Rough figures, taken from calculations and perturbed at random

A nearest-neighbor pair of substitutional nitrogen on the oxygen sublattice and a N_O substitution in monoclinic HfO2 was studied in approximate HSE06, where its +3/+2 level relative to the VBM equals 2.68 eV.